Estimates for ideal, clean interfaces

[ML-estimated r²SCAN+rVV10] film of tetragonal V3B2(110) on hexagonal SrP(10-10) (remark: this method failed a lab check: work of separation): work per unit area to separate the interface into two free surfaces = 2.85 J m⁻²
[ML-estimated r²SCAN+rVV10] film of tetragonal SnO2(110) on antifluorite Mg2Si(110): work per unit area to separate the interface into two free surfaces = 1.78 J m⁻²
[ML-estimated r²SCAN+rVV10] film of fcc Pt(110) on cubic GeTe(100) (remark: this method failed a lab check: work of separation): work per unit area to separate the interface into two free surfaces = 2.75 J m⁻²
[ML-estimated r²SCAN+rVV10] Ibam Ba2ZnAs2(010) on P21/c Ba3As14(010): work per unit area to separate the interface into two free surfaces = 0.41 J m⁻²
[ML-estimated r²SCAN+rVV10] film of 1T'-MoTe2(001) on rhombohedral LiPb(11-20): work per unit area to separate the interface into two free surfaces = 0.49 J m⁻²
[ML-estimated r²SCAN+rVV10] film of cubic ZrC(100) on tetragonal Sr4P2O(001) (remark: this method failed a lab check: work of separation): work per unit area to separate the interface into two free surfaces = 0.81 J m⁻²
[ML-estimated r²SCAN+rVV10] F-43m ZnSe(110) on Fm-3m Li3Sb(110): work per unit area to separate the interface into two free surfaces = 0.56 J m⁻²
[ML-estimated r²SCAN+rVV10] SiC(11−20) (4H structure)–Cr(110) interface (remark: this method failed its lab check): reversible work per unit area to separate the interface into two free surfaces = 3.76 J m⁻²
[ML-estimated r²SCAN+rVV10] Fm-3m Cu(110) on F-43m CuCl(111)A (remark: this method failed a lab check: work of separation): work per unit area to separate the interface into two free surfaces = 0.61 J m⁻²
[ML-estimated r²SCAN+rVV10] Zn(0001) on V2O5(001) (shcherbinaite structure) (remark: this method failed a lab check: a work of adhesion's change between two substrates): reversible work per unit area to separate the interface into two free surfaces = 0.66 J m⁻²
[ML-estimated r²SCAN+rVV10] film of CrB-type TaB(001) on tetragonal Ta2Si(112): work per unit area to separate the interface into two free surfaces = 4.99 J m⁻²
[ML-estimated r²SCAN+rVV10] I4/m Ga2Te5(121) on I-42m Cu2CdGeSe4(001): work per unit area to separate the interface into two free surfaces = 0.37 J m⁻²
[ML-estimated r²SCAN+rVV10] Pm-3m HoRh(100) on P63/mmc Ti(0001): work per unit area to separate the interface into two free surfaces = 4.79 J m⁻²
[ML-estimated r²SCAN+rVV10] film of cubic MgSe(100) on tetragonal Cu2CdSiTe4(001): work per unit area to separate the interface into two free surfaces = 0.37 J m⁻²
[ML-estimated r²SCAN+rVV10] I41/a SrZnF4(001) on Fm-3m CdO(100): work per unit area to separate the interface into two free surfaces = 0.74 J m⁻²
[ML-estimated r²SCAN+rVV10] film of rock-salt KI(100) on cubic AgCl(100): work per unit area to separate the interface into two free surfaces = 0.38 J m⁻²
[ML-estimated r²SCAN+rVV10] film of cubic VN(100) on cubic Ge(100) (remark: this method failed a lab check: work of separation): work per unit area to separate the interface into two free surfaces = 1.53 J m⁻²
[ML-estimated r²SCAN+rVV10] film of perovskite Ti3AlC(100) on rhombohedral CuRhO2(01-12) (remark: this method failed a lab check: work of separation): work per unit area to separate the interface into two free surfaces = 4.05 J m⁻²
[ML-estimated r²SCAN+rVV10] R3c BiAlO3(11-20) on Fd-3m C(110): work per unit area to separate the interface into two free surfaces = 2.2 J m⁻²
[ML-estimated r²SCAN+rVV10] film of fcc Pt(110) on tetragonal CaHCl(001) (remark: this method failed a lab check: work of separation): work per unit area to separate the interface into two free surfaces = 0.68 J m⁻²
[ML-estimated r²SCAN+rVV10] film of hexagonal perovskite Ba5Nb4O15(0001) on trigonal SnSe2(0001): work per unit area to separate the interface into two free surfaces = 0.35 J m⁻²
[ML-estimated r²SCAN+rVV10] NbN(110) (rock salt structure)–Sc(0001) interface (remark: this method has passed no lab check, and failed one on pairs that react): reversible work per unit area to separate the interface into two free surfaces = 4.15 J m⁻²
[ML-estimated r²SCAN+rVV10] film of tetragonal Hf2Ge(101) on tetragonal Nb3Si(100): work per unit area to separate the interface into two free surfaces = 3.43 J m⁻²
[ML-estimated r²SCAN+rVV10] film of A15 Nb3Te(111) on cubic Nb3Pt(111): work per unit area to separate the interface into two free surfaces = 4.97 J m⁻²
[ML-estimated r²SCAN+rVV10] film of hexagonal ZrB2(10-11) on hexagonal Hf(0001): work per unit area to separate the interface into two free surfaces = 4.33 J m⁻²
[ML-estimated r²SCAN+rVV10] film of monoclinic MgWO4(010) on orthorhombic BaCl2(100): work per unit area to separate the interface into two free surfaces = 0.55 J m⁻²
[ML-estimated r²SCAN+rVV10] film of cubic Yb(111) on hexagonal ZnO(0001)A (remark: this method failed a lab check: work of separation): work per unit area to separate the interface into two free surfaces = 3.31 J m⁻²
[ML-estimated r²SCAN+rVV10] P-3m1 PdTe2(0001) on R-3m KTbS2(0001) (remark: this method failed a lab check: work of separation): work per unit area to separate the interface into two free surfaces = 0.33 J m⁻²
[ML-estimated r²SCAN+rVV10] Im-3m Mo(100) on P-3m1 La2O3(01-11) (remark: this method failed a lab check: work of separation): work per unit area to separate the interface into two free surfaces = 1.71 J m⁻²
[ML-estimated r²SCAN+rVV10] film of trigonal InSiTe3(0001) on cubic Rb2Te(111): work per unit area to separate the interface into two free surfaces = 0.25 J m⁻²
[ML-estimated r²SCAN+rVV10] film of β-WP2(021) on monoclinic TaAs2(20-1): work per unit area to separate the interface into two free surfaces = 1.37 J m⁻²
[ML-estimated r²SCAN+rVV10] film of rhombohedral PdCoO2(0001) on hexagonal Ru(10-11): work per unit area to separate the interface into two free surfaces = 5.74 J m⁻²